## Zr5Si3 on 3C-SiC(001)
ML-r2SCAN with HSE06 band edges results
remark: this method failed a lab check
electron barrier: 0.42 eV

## film of Pd2Ga on 4H-SiC(000-1)
ML-r2SCAN with HSE06 band edges results
remark: this method failed a lab check
electron barrier: 1.21 eV